Learned estimates of DFT results for known or invented materials

When rhombohedral Tl3AsO3 in R3m is calculated with ML-r²SCAN+rVV10 shifted to the HSE06 gap, the direct-transition absorption onset at α = 1 × 10⁴ cm⁻¹ is 2.30 eV.
When monoclinic strontium yttrium uranium oxide Sr2YUO6 in P21/c is calculated with ML-r²SCAN+U shifted to the HSE06 gap, the direct-transition absorption onset at α = 1 × 10⁴ cm⁻¹ is 5.52 eV.
When trigonal Na2Mg3Br5F3 in P-3 is calculated with ML-r²SCAN shifted to the HSE06 gap with spin–orbit coupling, the direct-transition absorption onset at α = 1 × 10⁴ cm⁻¹ is 5.42 eV.
When Ca10(O2)(VO4)6 in P-3 is calculated with ML-r²SCAN shifted to the HSE06 gap, the direct-transition absorption onset at α = 1 × 10⁴ cm⁻¹ is 4.15 eV.
When triclinic Ba10Sc2Sn2P6O33 in P1 is calculated with ML-r²SCAN shifted to the HSE06 gap, the direct-transition absorption onset at α = 1 × 10⁴ cm⁻¹ is 5.87 eV.
We ran ML-r²SCAN+rVV10 shifted to the HSE06 gap on Cs2NaGaP2 in Ibam and found that its direct-transition absorption onset at α = 1 × 10⁴ cm⁻¹ is 2.37 eV.
When orthorhombic potassium thallium bromide KTl3Br4 in Cmmm is calculated with ML-r²SCAN+rVV10 shifted to the HSE06 gap, the direct-transition absorption onset at α = 1 × 10⁴ cm⁻¹ is 3.10 eV.
We ran ML-r²SCAN+U shifted to the HSE06 gap on rhombohedral zinc nickel tungsten oxide ZnNi2WO6 in R3 and found that its direct-transition absorption onset at α = 1 × 10⁴ cm⁻¹ is 3.90 eV.